Ga2HgBr6 (C2/c) by ML-r2SCAN+rVV10 → effective hole mass 3.2 m0
Al11Cu6Ag6TlS24 (P1) by ML-r2SCAN+rVV10 → effective hole mass 2.3 m0
CsIClF (R3m) by ML-r2SCAN+rVV10 → effective hole mass 3.0 m0
CeCsP4O12 (P21) by ML-r2SCAN → effective hole mass 48 m0